Provenance: each value below was estimated by a machine-learned model emulating the named method, and none was calculated or measured. Some random noise has been added.

The table lists the ML-estimated r2SCAN meta-GGA interface segregation energy (referenced to the dopant inside the semiconductor, negative if the best interface site attracts it) for the copper interstitial at the junction of Ta₃Sn and Si(110) (remark: an idealized interface) as -2.1 eV.
ML-estimated r2SCAN meta-GGA puts the segregation energy (minimum dopant energy over interface sites minus its energy within the semiconductor) for an interstitial hydrogen atom at the plane of contact between Ni₃Ge and Si(110) (remark: an idealized interface) at -1.1 eV.
If ML-estimated r2SCAN meta-GGA is used for the O_i defect at the interface of Ta₅B₆ (relaxed from COD 1511648) on Si(110) (remark: an idealized interface), the resulting segregation energy per atom (most stable interface position minus a position inside the semiconductor) is -0.2 eV.
Based on ML-estimated r2SCAN meta-GGA, the dopant segregation energy (positive if the dopant prefers the semiconductor interior to every interface site) for a single zirconium interstitial at the boundary between Si(100) and a film of a-HfTiO₄ (remark: an idealized interface; a learned potential made the glass) is estimated at -0.7 eV.
Here the segregation energy (energy change on moving the dopant from inside the semiconductor to its most stable interface site) for a substitutional aluminum atom at the plane of contact between AuCu and SiGe(110) (remark: an idealized interface) is given by ML-estimated r2SCAN meta-GGA as about -0.98 eV.
Going by ML-estimated r2SCAN meta-GGA, the best-site segregation energy for phosphorus on a host lattice site in the interfacial region of a-Mg₀.₈Al₀.₂O₁.₁/Si(100) (remark: an idealized interface; a learned potential made the glass) should be -0.7 eV.
The ML-estimated r2SCAN meta-GGA prediction for the segregation energy of a single palladium interstitial at the V₃Ge (relaxed from COD 1538974)/Si(110) interface (remark: an idealized interface) is -1.7 eV.
[ML-estimated r2SCAN meta-GGA] The dopant segregation energy for substitutional bismuth on the Si site located at the Si(100)/NbC boundary (remark: an idealized interface) is -0.74 eV.
Within the ML-estimated r2SCAN meta-GGA approximation, the segregation energy (minimum dopant energy over interface sites minus its energy within the semiconductor) for TiAl₂ on Si(110) with the N_i defect at the interface (remark: an idealized interface) takes the value about -2.80 eV.
The dopant segregation energy (positive if the dopant prefers the semiconductor interior to every interface site) obtained with ML-estimated r2SCAN meta-GGA for the BaSi₆ (relaxed from COD 8103027)/Si(100) interface with substitutional gallium on the Si site (remark: an idealized interface) is about -0.28 eV.
Our ML-estimated r2SCAN meta-GGA estimate of the bulk-to-interface transfer energy (dopant energy at the best interface site minus that in the semiconductor) for the In/Ge(110) interface with substitutional beryllium on the Ge site (remark: an idealized interface) is -0.1 eV.
